Throughout this document, values are a machine-learned model's estimates of what the named functional would produce, not calculations or measurements. Some random noise has been added.

We consider the Co_Al-Zn_i associate in alpha-Al2O3 (R-3c), for which the estimated HSE06 hybrid DFT binding energy Eb for neutral defects (energy cost of separating the pair) is 2.60 eV.
In the case of a defect pair of interstitial copper and hydrogen incorporated on the arsenic sublattice in zincblende gallium monoarsenide, the binding energy (positive if they attract) (between neutral defects) from estimated HSE06 hybrid DFT is about 2.0 eV.
[estimated HSE06 hybrid DFT] The binding energy (positive if they attract) (between neutral defects) for a substitutional Ta impurity neighboring a substitutional Zr impurity in diamond-cubic Ge is 2.2 eV.
We consider Te incorporated on the N sublattice paired with Zn incorporated on the Si sublattice in β-Si<sub>3</sub>N<sub>4</sub>, for which the estimated HSE06 hybrid DFT E<sub>bind</sub> for neutral defects (energy released on pairing) is 5.9 eV.
As for an interstitial Zr atom at the buried interface of NiSi2-covered Ge(111) (remark: an idealized interface), the interface segregation energy (referenced to the dopant inside the semiconductor, negative if the best interface site attracts it) with estimated r2SCAN meta-GGA comes out at about -2.6 eV.
